Bi4Ti3La8As7 [I4/mmm, tetragonal] | ML-r2SCAN+rVV10 | unscreened intraband plasma energy 2.06 eV
Ba3Cu4Ge2 [C2/m] | ML-r2SCAN | unscreened intraband plasma energy 2.63 eV
Fe3SbAs [P-3m1, trigonal] | ML-r2SCAN | unscreened intraband plasma energy 3.22 eV
Pt3Ir3In4U2 [I-4m2, tetragonal] | ML-r2SCAN | unscreened intraband plasma energy 2.30 eV
PtPd3Y4 [Pmm2, orthorhombic] | ML-r2SCAN | unscreened intraband plasma energy 4.35 eV
ScSb2 [I-42m, tetragonal] | ML-r2SCAN+rVV10 | unscreened intraband plasma energy 3.95 eV
Au2PtMg4 [R-3m, rhombohedral] | ML-r2SCAN | unscreened intraband plasma energy 5.39 eV
IrPdHo2 [Pmn21, orthorhombic] | ML-r2SCAN | unscreened intraband plasma energy 3.65 eV
CaTaFeZr [P4/nmm, tetragonal] | ML-r2SCAN | unscreened intraband plasma energy 3.04 eV
PbMo4Zn [P-3m1, trigonal] | ML-r2SCAN | unscreened intraband plasma energy 4.07 eV
ScRh2Ga10 [Cmcm] | ML-r2SCAN | unscreened intraband plasma energy 2.97 eV
GaPdFe2 [P4/mmm, tetragonal] | ML-r2SCAN | unscreened intraband plasma energy 5.23 eV
Sc2AgS4 [Fd-3m, cubic] | ML-r2SCAN | unscreened intraband plasma energy 2.35 eV
Sn3Ca5Ba2N2 [Cmmm, orthorhombic] | ML-r2SCAN | unscreened intraband plasma energy 1.35 eV
Ir4CrV24Sc7N28 [P1, triclinic] | ML-r2SCAN | unscreened intraband plasma energy 2.05 eV
Nb4C2NpS [P-6m2] | ML-r2SCAN | unscreened intraband plasma energy 2.99 eV
YSi2 (yttrium disilicide) [Cmce, orthorhombic] | ML-r2SCAN+rVV10 | unscreened intraband plasma energy 4.54 eV
TiHf8La3N12 [Pmmm, orthorhombic] | ML-r2SCAN | unscreened intraband plasma energy 4.59 eV
In5Ir4Co [P4/mmm, tetragonal] | ML-r2SCAN | unscreened intraband plasma energy 4.65 eV
MoGa2B [Cmcm, orthorhombic] | ML-r2SCAN | unscreened intraband plasma energy 3.73 eV
Nb4ZnZr2 [Cmcm] | ML-r2SCAN | unscreened intraband plasma energy 3.67 eV
Hf2IrSb2 [C2/m] | ML-r2SCAN | unscreened intraband plasma energy 2.67 eV
ZnAu4La5 [P4/mmm, tetragonal] | ML-r2SCAN | unscreened intraband plasma energy 4.58 eV
Zn5CuPd6 [Cmmm, orthorhombic] | ML-r2SCAN | unscreened intraband plasma energy 6.50 eV